Estimates, from a fitted model

For each compound: ML-estimated band-gap energy [electronvolts]; ML-estimated enthalpy of formation ΔH_f [eV/atom]; ML-estimated total thermal conductivity [W/(m K)]; ML-estimated Debye temperature [K]
sodium titanium tungsten oxide (Na2TiWO5) | 1.80 -2.5 3.1 459
Li2MgSiS4 | 4.24 -1.4 3.6 382
HfS0.81O1.19 | 3.78 -3.1 5.9 378
Co0.88Ni0.12Sb3 | 0.22 -0.15 5.9 300
Gd2Si2S2O5 | 4.37 -3.1 2.6 387
H0.9Li0.1F | 11.67 -1.8 2.2 299
gallium iron bismuth oxide (GaFeBi2O6) | 2.24 -1.6 2.4 317
Sr3Ho2(PS4)4 | 3.14 -1.3 1.0 263
TbIn0.7Al2.3S6 | 2.51 -1.5 1.0 306
KLaTe0.2Se1.8 | 2.79 -2.0 1.7 213
Nd2HfO5 | 4.81 -3.8 3.1 388
LaMg7As9S22 | 2.24 -0.8 1.2 276
tin calcium selenide (Sn0.68Ca0.32Se) | 0.94 -1.0 0.9 230
SrZnSeO | 3.07 -2.0 2.4 286
cesium praseodymium magnesium telluride (CsPrMgTe3) | 2.11 -1.4 0.76 146
BNO4 | 5.09 -1.0 6.0 350